Calculated results with some random noise added

monoclinic HfO2 [P21/c], complex of a single Ba atom replacing Hf and Ta occupying one Hf site at nearest-neighbour separation by approximate HSE06 → -2/-3 charge-state transition energy above the VBM 5.84 eV